Neural-network predictions for known or invented materials (not calculations)

* trigonal V$_{6}$C$_{5}$ (0001) covered by rhombohedral Ni$_{3}$S$_{2}$ (10$\bar{1}$1): ML-r2SCAN+rVV10 (remark: this method failed a lab check) ideal work of separation (W$_{sep}$) 2.83 J m⁻²